These calculated values have been blurred a little, so none is exact

compound; space group; system; theory; remark; result
HfZrO4; Pc; La on Hf's site next to Ti on Hf's site, an ordered alloy; approximate HSE06; -; binding energy (positive if they attract) (La_Hf(-1) + Ti_Hf(-2) → La_Hf–Ti_Hf(-3)) -0.11 eV
α-Al2O3; R-3c; C on O's site next to C on O's site; approximate HSE06; a level of C_O–C_O may be missing; binding energy (positive if they attract) (C_O(-1) + C_O(-1) → C_O–C_O(-2)) 0.54 eV